Estimates for ideal, clean interfaces

* HfRu(110)/Ag<sub>5</sub>SbS<sub>4</sub>(010) interface: estimated r2SCAN+rVV10 (remark: this method failed a lab check: work of separation) work of interfacial separation 2.7 J/m²
* Ti<sub>3</sub>SiC<sub>2</sub>(0001)/CuNbO<sub>3</sub>(021) interface: estimated r2SCAN+rVV10 (remark: this method failed a lab check: work of separation) work of interfacial separation 3.7 J/m²
* AgCl(110)/CaZrO<sub>3</sub>(100) interface: estimated r2SCAN+rVV10 work of interfacial separation 1.2 J/m²
* Ni<sub>3</sub>Ge(111)/CrSb(0001) interface: estimated r2SCAN+rVV10 work of interfacial separation 2.7 J/m²